Surrogate-model predictions

Formula & Symmetry & System & Theory & Remark & Transition level below conduction band (-6/-7) [eV] \\
\hline
HfZrO4 & Pc, No. 7 & O antisite on the Zr site adjacent to Sr replacing Hf (OZr–SrHf), ordered alloy & ML-HSE06 & shallow levels aren't counted & 0.04 \\